Source of all values: a machine-learned model estimating the named method's output, not calculations or measurements. Some random noise has been added.

The value we adopt for the ML-estimated DFT (r2SCAN) relaxed work of separation of the Sn(100)/PtSi(210) boundary decorated with 3.7e14 N atoms per square centimetre (remark: not checked against measurements) is about 1.21 J m-2.
System: the Na(110)/TaN-terminated ε-TaN-type TaN(0001) boundary decorated with 8.6e14 B atoms per square centimetre (remark: not checked against measurements); functional: ML-estimated DFT (r2SCAN); work of separation (relaxed separated slabs minus the joined interface, per unit area, with the impurity on its preferred side): about 1.0 J m-2.
ML-estimated DFT (r2SCAN) predicts the work of adhesion (energy per area to part the interface into relaxed surfaces, leaving the impurity where the energy is lower) for the Pd(111)/Hf-terminated SrHfO3(101) stack with 2.3 C atoms per square nanometre between the layers (remark: not checked against measurements) to be about 0.94 J m-2.
Within the ML-estimated DFT (r2SCAN) approximation, the relaxed interfacial work of separation for W(110) bonded to Ta2B(101) with S at an areal density of 6.9 nm^-2 in between (remark: not checked against measurements) takes the value about 2.3 J m-2.
With exchange and correlation described by ML-estimated DFT (r2SCAN), the interfacial work of separation (both surfaces relaxed, impurity retained by the one that binds it more strongly) for Tl(0001) bonded to B-terminated TaB2(0001) with H at 1.29 monolayer coverage in between (remark: not checked against measurements) is 0.2 J m-2.
In this work, the work of separation (relaxed, with the impurity staying on whichever surface gives the lower energy) for the Sn(100)/β-gallia-type Al2O3(100) stack with 9.2e14 H atoms per square centimetre between the layers (remark: this method failed a lab check: a work of adhesion's change between two substrates) at the ML-estimated r²SCAN+rVV10 level is 0.2 J m-2.
The ML-estimated DFT (r2SCAN) value of the interfacial work of separation for the Ga(010)/4H-type SiC(11-20) stack with N at 3/4 monolayer coverage between the layers (remark: not checked against measurements) is 2.5 J m-2.
With ML-estimated r²SCAN+rVV10, the work of separation after relaxation for the Fe(110)/BaO-terminated BaTiO3(001) stack with 8.4 Cl atoms per square nanometre between the layers (remark: this method failed a lab check: a work of adhesion's change between two substrates) is about 0.46 J m-2.
ML-estimated DFT (r2SCAN) relaxed interfacial work of separation for an interface holding C at 0.44 monolayer coverage between Ir(111) and Na2O(111) (remark: not checked against measurements): 0.4 J m-2.
Result for Bi(0001)/Sc-terminated ScB2(0001) with N at 9.9 atoms per nm² between film and substrate (remark: this method has passed no lab check, and failed one on pairs that react), ML-estimated r²SCAN+rVV10 level, relaxed separation work (lower of the values for leaving the impurity on the film or on the substrate): about 0.88 J m-2.
We report the ML-estimated r²SCAN+rVV10 relaxed adhesion energy (work per area to split the interface, minimized over which surface keeps the impurity) for the Co(0001)/Ta-terminated tungsten carbide-type TaN(10-11) boundary decorated with S at a dose of 1.4e15 cm^-2 (remark: this method has passed no lab check, and failed one on pairs that react) as about 2.2 J m-2.
The work of separation (relaxed, with the impurity staying on whichever surface gives the lower energy) that ML-estimated r²SCAN+rVV10 assigns to Cr(110) deposited over 8.0e14 Cl atoms per square centimetre on Ta2O5(111) (remark: this method failed a lab check: a work of adhesion's change between two substrates) is 0.37 J m-2.
Next is Sn(100) deposited over O at an areal density of 11.4 nm^-2 on α-cristobalite-type SiO2(111) (remark: not checked against measurements), where ML-estimated DFT (r2SCAN) puts the relaxed interfacial work of separation at 0.30 J m-2.
For Pb(001) deposited over a sheet density of 4.9e14 B atoms per cm² on RuSi(110) (remark: this method has passed no lab check, and failed one on pairs that react), ML-estimated r²SCAN+rVV10 gives the work of separation (relaxed, with the impurity staying on whichever surface gives the lower energy) as about 1.3 J m-2.
For the relaxed film-substrate work of separation for Ru(0001) on SrO(001) with an amount of O equivalent to 1/3 ML trapped beneath the film (remark: this method failed a lab check: a work of adhesion's change between two substrates), the ML-estimated r²SCAN+rVV10 value is about 0.82 J m-2.
